Predictions of a model fitted to DFT for materials that may not exist:

Calculations on ThAu₂ (space group P6/mmm, #191) with ML-r2SCAN+rVV10 yield a magnetic moment per atom of 0.000 μ_B/atom. Calculations on rutile RuO₂(110) grown on hexagonal NiSb(0001) with ML-r2SCAN+rVV10 yield a shortest nearest-neighbour distance across the interface of 1.81 angstrom. With ML-r2SCAN meta-GGA, we obtain for TaAlSi (space group Fdd2) a mean sound speed of 3.98 km/s. With ML-r2SCAN meta-GGA, we obtain for Mg₅Zn₂ (space group C2/c, #15) a volume per atom of 20.1 A^3/atom.